Rough figures, taken from calculations and perturbed at random.

In the case of P hopping between interstitial positions in β-silicon nitride (P63/m, No. 176, -1 charge state), the upper-bound estimate of the three-dimensional migration energy barrier from approximate DFT (r2SCAN) is 2.68 eV.
With approximate DFT (r2SCAN), the upper-bound estimate of the three-dimensional migration energy barrier for Na hopping between interstitial positions in orthorhombic yttrium fluoride (Pnma, No. 62, +1 charge state) is 1.9 eV.
Using approximate DFT (r2SCAN), we find that the upper-bound estimate of the three-dimensional migration energy barrier for diffusion of O-site Cl via O vacancies in monoclinic zirconia (P21/c, No. 14, +1 charge state) (remark: At the highest saddle the closed shell isn't the lowest electronic state) is 2.54 eV.
At the approximate DFT (r2SCAN) level, the upper-bound estimate of the three-dimensional migration energy barrier for diffusion of As-site P via As vacancies in ordered zinc-blende In0.5Ga0.5As (P-4m2, No. 115, +1 charge state) is about 2.9 eV.
Turning to Pd hopping between interstitial positions in wurtzite zinc oxide (P63mc, No. 186, +1 charge state, unpaired electrons: 1), the approximate DFT (r2SCAN) upper-bound estimate of the three-dimensional migration energy barrier amounts to 1.15 eV.
The value we adopt for the approximate DFT (r2SCAN) upper-bound migration energy Em parallel to the (0 0 1) plane of Ar hopping between interstitial positions in ordered crystalline IGZO (P2/m, No. 10, neutral) is about 1.3 eV.
The predicted upper-bound estimate of the three-dimensional migration energy barrier for F hopping between interstitial positions in ordered zinc-blende In0.5Ga0.5As (P-4m2, No. 115, -1 charge state) (remark: The lowest form's or the saddle's largest moves, in the smaller cell and then in HSE06, add up to over 0.8 Å, so HSE06's value is less sure), using approximate DFT (r2SCAN), is 1.3 eV.
Using approximate DFT (r2SCAN), we find that the upper-bound estimate of the three-dimensional migration energy barrier for Ga hopping between interstitial positions in zircon-type hafnium silicate (I41/amd, No. 141, +1 charge state) is 1.7 eV.
Our approximate DFT (r2SCAN) estimate of the upper-bound estimate of the three-dimensional migration energy barrier for diffusion of Sn-site Ti via Sn vacancies in rutile tin dioxide (P42/mnm, No. 136, -4 charge state) is 3.28 eV.
Note that the approximate DFT (r2SCAN) upper-bound estimate of the three-dimensional migration energy barrier for Ga hopping between interstitial positions in rhombohedral yttrium oxyfluoride (R-3m, No. 166, +1 charge state) is 2.2 eV.
Density functional theory with approximate DFT (r2SCAN) puts the upper-bound estimate of the three-dimensional migration energy barrier for N hopping between interstitial positions in monoclinic hafnium oxide (P21/c, No. 14, -3 charge state) (remark: The r2SCAN search in 96 sites also met a path whose top is at only about 1.3 eV) at 2.75 eV.
In the case of Ca hopping between interstitial positions in hexagonal lanthanum oxide (P-3m1, No. 164, +2 charge state), the upper-bound estimate of the three-dimensional migration energy barrier from approximate DFT (r2SCAN) is 2.49 eV.
Note that the approximate DFT (r2SCAN) upper-bound estimate of the three-dimensional migration energy barrier for diffusion of Ga-site Sc via Ga vacancies in wurtzite gallium nitride (P63mc, No. 186, -3 charge state) is 2.31 eV.
For reference, the approximate DFT (r2SCAN) upper-bound estimate of the three-dimensional migration energy barrier for Ar hopping between interstitial positions in rutile titanium dioxide (P42/mnm, No. 136, neutral) (remark: In r2SCAN a form with the displaced host atom further from the guest, or the host further rearranged, lies up to 0.3 eV below the lowest compact form) is about 1.40 eV.
We report the approximate DFT (r2SCAN) upper-bound migration energy Em parallel to the (2 0 -1) plane for Be hopping between interstitial positions in β-gallium oxide (C2/m, No. 12, +2 charge state) as 1.39 eV.
For the upper-bound estimate of the three-dimensional migration energy barrier for P hopping between interstitial positions in ordered ferroelectric Hf0.5Zr0.5O2 (Pc, No. 7, +5 charge state) (remark: r2SCAN's barrier changed by -0.33 eV from the smaller supercell to the larger, so it may not be converged in the cell's size), the approximate DFT (r2SCAN) value is about 3.55 eV.
